Surrogate-model predictions

We ran estimated hybrid DFT (HSE06) on a pair made of beryllium replacing hafnium and a nitrogen interstitial (Be<sub>Hf</sub>–N<sub>i</sub>) in m-HfO<sub>2</sub> (remark: shallow levels aren't counted) and found that its trap level E<sub>t</sub> − E<sub>v</sub> (−3/−5) is 4.28 eV.